* KAsF6 [R-3]: ML-HSE06 electronic permittivity 1.91
* Fe8Al18Si5 [R-3]: ML-r2SCAN electronic permittivity by r2SCAN 30.4
* LiCrF3 [C2/c]: ML-HSE06 electronic permittivity 2.20
* NaAl11O17 [P6_3/mmc]: ML-r2SCAN electronic permittivity 2.85